ML estimates for known or invented materials (not simulated directly)

When HfPt5Ga (space group P4/mmm) is calculated with ML-DFT (r2SCAN), the ρ × λ (best axis) is 17 ×10⁻¹⁶ Ω m².
We ran ML-DFT (r2SCAN) on La2Pd3AuSi4 (space group P-4m2) and found that its ρ × λ (best axis) is 11 ×10⁻¹⁶ Ω m².
We ran ML-DFT (r2SCAN) on Ga3Au4Hf (space group R3) and found that its ρ × λ (best axis) is 19 ×10⁻¹⁶ Ω m².
We ran ML-DFT (r2SCAN) on Pt3Au (space group I4/mmm) and found that its ρ × λ (best axis) is 6.6 ×10⁻¹⁶ Ω m².
We ran ML-DFT (r2SCAN) on Al4Zr9B (space group P6_3/mmc) and found that its ρ × λ (best axis) is 15 ×10⁻¹⁶ Ω m².
We ran ML-DFT (r2SCAN) on V3CdSb2 (space group C2/m) and found that its ρ × λ (best axis) is 29 ×10⁻¹⁶ Ω m².
We ran ML-DFT (r2SCAN) on Ag3CoRh4 (space group Pmmm) and found that its ρ × λ (best axis) is 8 ×10⁻¹⁶ Ω m².
We ran ML-DFT (r2SCAN) on Zn2Sn4Ba3 (space group C2/m) and found that its ρ × λ (best axis) is 45 ×10⁻¹⁶ Ω m².
When Ag3NiSb3S8 (space group R-3m) is calculated with ML-DFT (r2SCAN), the ρ × λ (best axis) is 37 ×10⁻¹⁶ Ω m².
When ZnRh9W2 (space group P4/mmm) is calculated with ML-DFT (r2SCAN), the ρ × λ (best axis) is 9 ×10⁻¹⁶ Ω m².
We ran ML-DFT (r2SCAN) on MnCoSb2Pd6 (space group P4/mmm) and found that its ρ × λ (best axis) is 16 ×10⁻¹⁶ Ω m².
When Al3Ni12Zr (space group P4/mmm) is calculated with ML-DFT (r2SCAN), the ρ × λ (best axis) is 17 ×10⁻¹⁶ Ω m².
We ran ML-DFT (r2SCAN) on Zr10Pd2Ba (space group Fmmm) and found that its ρ × λ (best axis) is 15 ×10⁻¹⁶ Ω m².
We ran ML-DFT (r2SCAN) on V6C2N (space group P-3m1) and found that its ρ × λ (best axis) is 17 ×10⁻¹⁶ Ω m².
When PdCaSb2 (space group P4/mmm) is calculated with ML-DFT (r2SCAN), the ρ × λ (best axis) is 12 ×10⁻¹⁶ Ω m².
When Mn2RhO9 (space group P4/mmm) is calculated with ML-DFT (r2SCAN), the ρ × λ (best axis) is 27 ×10⁻¹⁶ Ω m².
When VWPt14 (space group Ima2) is calculated with ML-DFT (r2SCAN), the ρ × λ (best axis) is 11 ×10⁻¹⁶ Ω m².
When PtRuHf2 (space group Cmcm) is calculated with ML-DFT (r2SCAN), the ρ × λ (best axis) is 14 ×10⁻¹⁶ Ω m².
When AgCe2P2N (space group C2/m) is calculated with ML-DFT (r2SCAN), the ρ × λ (best axis) is 103 ×10⁻¹⁶ Ω m².
When Ca4LuZn2Sn (space group P1) is calculated with ML-DFT (r2SCAN), the ρ × λ (best axis) is 25 ×10⁻¹⁶ Ω m².
We ran ML-DFT (r2SCAN) on La5FeIrRu2Pt4 (space group P4/mmm) and found that its ρ × λ (best axis) is 19 ×10⁻¹⁶ Ω m².
When BiAu3 (space group Pmm2) is calculated with ML-DFT (r2SCAN), the ρ × λ (best axis) is 11 ×10⁻¹⁶ Ω m².
We ran ML-DFT (r2SCAN) on Sn5Ni3Y2 (space group Cmc2_1) and found that its ρ × λ (best axis) is 23 ×10⁻¹⁶ Ω m².
We ran ML-DFT (r2SCAN) on Sc3As (space group I4/mmm) and found that its ρ × λ (best axis) is 17 ×10⁻¹⁶ Ω m².